Estimated by a model fitted to DFT

Compound  Method  Remark  Work of separation W_sep [J/m^2]
Fm-3m TbTe(100) on P42/mnm V8N(110)  estimated r2SCAN+rVV10  -  2.17
Ta(110)/spinel-type ZnGa2O4(001)  estimated r2SCAN+rVV10  this method failed a lab check: a work of adhesion's change between two substrates  2.06
Cr3Si(100)/LaPd3(110) junction  estimated r2SCAN+rVV10  -  3.51
Hf3Te2(001)/triclinic HfZrO4(001) [baddeleyite (001)] junction  estimated r2SCAN+rVV10  this method failed a lab check: work of separation  0.62
PdCoO2(0001)/NiSi2(111) junction  estimated r2SCAN+rVV10  -  4.9
Lu2O3(110)/Ba2CaWO6(112) junction  estimated r2SCAN+rVV10  -  1.42
SrGa4(101)/hexagonal Co(0001) junction  estimated r2SCAN+rVV10  -  3.02
ZrB2(0001)/ZrTe(10-11) junction  estimated r2SCAN+rVV10  -  3.82
P-421m AgYTe2(101) on P63/mmc LaSeF(0001)  estimated r2SCAN+rVV10  -  1.08
P-3m1 Nd2O2S(0001) on Pbam Pb3O4(110)  estimated r2SCAN+rVV10  -  0.66
F-43m InP(111)A on R-3 ZnPdF6(0001)  estimated r2SCAN+rVV10  -  2.65
I41/a BaWO4(101) on Pbam PbZrO3(011)  estimated r2SCAN+rVV10  -  0.89